Learned estimates of DFT results for possibly hypothetical materials.

We ran ML-r²SCAN+rVV10 on Ni₂InTe₃ (space group P3̄m1, No. 164) and found that its cohesion energy is 3.58 eV atom⁻¹.
We ran ML-r²SCAN on La3ScSi4O14 (space group P1) and found that its cohesion energy is 6.86 eV atom⁻¹.
When LaInAlN3 (space group Cc) is calculated with ML-r²SCAN, the cohesion energy is 5.11 eV atom⁻¹.
We ran ML-r²SCAN+rVV10 on Rb₂Y₂HfTe₆ (space group C2/m, No. 12) and found that its cohesion energy is 4.37 eV atom⁻¹.